Surrogate-model predictions

| formula | system | method | remark | result |
|---|---|---|---|---|
| diamond cubic elemental silicon | interstitial Cl paired with interstitial H | estimated DFT-HSE06 | - | E_b for neutral defects (positive = bound) 2.15 eV |
| wurtzite gallium(III) nitride | C-on-Ga substitution paired with interstitial Cl | ML-predicted DFT-HSE06 | - | E_b for C(Ga)⁺ + Clᵢ⁻ → (C(Ga)-Clᵢ)⁰ (positive = bound) 2.4 eV |
| anatase titania | Mn-on-Ti substitution paired with a Zn-on-Ti substitution | ML-DFT-HSE06 | - | E_b for Fermi level at the host's own trapped hole's level (positive = bound) 0.12 eV |
| m-hafnium dioxide | As-on-Hf substitution paired with an Y-on-Hf substitution | surrogate DFT-HSE06 | shallow levels aren't counted | (4−/2−) charge transition level below the CBM 0.62 eV |